Estimated by a model fitted to DFT

formula & functional & remark & work of separation W_sep [J/m2] \\
\hline
film of Fe2B(001) [I4/mcm] on Ru2Si(010) [Pnma] & ML-predicted r2SCAN+rVV10 & - & 4.67 \\
film of Tc(10-11) [P63/mmc] on ZnSnF6(01-12) [R-3] & ML-predicted r2SCAN+rVV10 & this method failed a lab check: work of separation & 0.85 \\
Pm-3m ScPt3(100) on I-42d CuInSe2(110) & ML-predicted r2SCAN+rVV10 & this method failed a lab check: work of separation & 1.92 \\
P-62m TaN(11-20) on P212121 BaSiO3(001) & ML-predicted r2SCAN+rVV10 & this method failed a lab check: work of separation & 0.72 \\
I4/mcm Ta5Si3(110) on P3121 GaPO4(10-12) & ML-predicted r2SCAN+rVV10 & this method failed a lab check: work of separation & 2.59 \\
film of Ag2F(10-10) [P-3m1] on ZrAl3(001) [I4/mmm] & ML-predicted r2SCAN+rVV10 & - & 2.99 \\
film of MnGa(001) [P4/mmm] on Nb4AlC3(0001) [P63/mmc] & ML-predicted r2SCAN+rVV10 & - & 4.33 \\
film of Mg(0001) [P63/mmc] on Li2PdO2(001) [Immm] & ML-predicted r2SCAN+rVV10 & this method failed a lab check: work of separation & 0.91 \\
film of W(111) [Im-3m] on Bi4Se3(0001) [R-3m] & ML-predicted r2SCAN+rVV10 & - & 2.31 \\
film of LaRu2(110) [Fd-3m] on YMg(110) [Pm-3m] & ML-predicted r2SCAN+rVV10 & - & 2.92 \\
film of Co2FeAl(111) [Fm-3m] on ThSe2(101) [Pnma] & ML-predicted r2SCAN+rVV10 & this method failed a lab check: work of separation & 1.99 \\
film of Cu(111) [Fm-3m] on Mo2N(100) [I41/amd] & ML-predicted r2SCAN+rVV10 & - & 3.08 \\